At the ML-r²SCAN level, tetragonal LaCu11 in I4_1/amd shows an enthalpy of formation of -0.08 eV/atom.
According to an ML model of a dielectric-dependent hybrid + SOC, the β-(AlxIn1−x)2O3 (x = 0.75)/β-Al0.5In0.25Ga1.25O3 heterojunction (substrate: β-Ga2O3(−201)) (remark: this method failed a lab check) has a conduction-band edge of the second layer above that of the first layer of -0.73 eV.
According to ML-r2SCAN+rVV10, orthorhombic AuS in Cccm has a shear modulus G of 12.5 GPa.
According to ML-r²SCAN, rhombohedral TaV4Co9C8 in R3m has a room-temperature resistivity of 93 μΩ cm.
According to ML-r2SCAN with hybrid band edges, an a-AlHoO3/GaN gate stack (remark: a learned potential made the glass; this method failed a lab check; 4f levels left out) has a conduction-band edge of the insulator above that of the semiconductor of 1.91 eV.
According to ML-r2SCAN+rVV10, the SrF2(110) (fluorite structure)–Os(0001) interface (remark: this method failed a lab check) has an interface separation energy of 0.51 J m-2.
According to ML-HSE06, cubic Ba4GeAs4 in P-43n has a predicted band gap of 1.40 eV.
At the ML-r2SCAN+rVV10 level, the orthorhombic Pd2B(110)/cubic LiI(100) interface (remark: this method failed a lab check) shows a work of separation per unit area of 0.68 J m-2.